{"compound": "Bi", "space_group": "R-3m", "system": "Ge in dilute solid solution", "method": "ML-r2SCAN+rVV10", "enthalpy of solution from the pure element [eV]": 0.67}
{"compound": "bcc Cr", "system": "Se in dilute solid solution", "method": "ML-r²SCAN", "enthalpy of solution from the pure element [eV]": 1.61}
{"compound": "Mn", "space_group": "P6_3/mmc", "system": "Ir in dilute solid solution", "method": "ML-r²SCAN", "enthalpy of solution from the pure element [eV]": -1.06}
{"compound": "Al", "space_group": "I4_1/amd", "system": "Sc in dilute solid solution", "method": "ML-r²SCAN", "enthalpy of solution from the pure element [eV]": -1.19}